Rough figures, taken from calculations and perturbed at random

beta-Ga2O3 (C2/m), Hf_Ga substitutional defect paired with substitutional N on the O site at nearest-neighbour distance; approximate HSE06; binding energy for Hf_Ga(+1) + N_O(+2) → Hf_Ga–N_O(+3) -0.98 eV
cubic Sc2O3, Al_Sc-Zr_Sc pair; approximate HSE06; binding energy for all-neutral constituents 0.11 eV
monoclinic ZrO2, nearest-neighbor pair of substitutional N on the O sublattice and Hf at a Zr site; approximate HSE06; reaction energy gain for Hf_Zr(0) + N_O(+2) → Hf_Zr–N_O(+2) 0.16 eV
monoclinic HfO2, complex of In substituting for Hf and substitutional Y on the Hf sublattice; approximate HSE06; binding energy when E_F lies at mid-gap 0.05 eV
cubic Y2O3 (Ia-3), complex of Al in place of one Y atom and a missing Y atom; approximate HSE06 (remark: the host may rearrange around Al_Y–v_Y(-1)); binding energy of the complex formed via Al_Y(0) + v_Y(-1) → Al_Y–v_Y(-1) 1.37 eV
wurtzite GaN (P63mc), As_N-F_N pair; approximate HSE06; binding energy at E_F = mid-gap 0.3 eV
4H-SiC (P63mc), Ge at a site normally held by Si as a nearest neighbour of C at an interstitial site; approximate HSE06; binding energy (positive if they attract) (Ge_Si(0) + C_i(+2) → Ge_Si–C_i(+2)) -0.21 eV
2H-MoS2 (P63/mmc), nearest-neighbour pair of Cl at a site normally held by S and one C atom in place of a host S atom; approximate HSE06; binding energy (positive if they attract) (C_S(0) + Cl_S(+1) → C_S–Cl_S(+1)) -0.26 eV